Estimates for ideal, clean interfaces

ZrTe3(001) (P2_1/m) on a Sb2Se3(100) (Pnma) substrate
functional: ML-r2SCAN+rVV10
remark: this method failed a lab check: work of separation
interface separation energy: 0.26 J m-2

InN(10-10) (P6_3mc) on a SrO2(001) (I4/mmm) substrate
functional: ML-r2SCAN+rVV10
interface separation energy: 0.83 J m-2

ZrH2(101) (I4/mmm) on a MgAl2O4(100) (Fd-3m) substrate
functional: ML-r2SCAN+rVV10
remark: this method failed a lab check: work of separation
interface separation energy: 1.61 J m-2

Zr(10-10) (P6_3/mmc) on a BaSiF6(11-20) (R-3m) substrate
functional: ML-r2SCAN+rVV10
remark: this method failed a lab check: work of separation
interface separation energy: 0.73 J m-2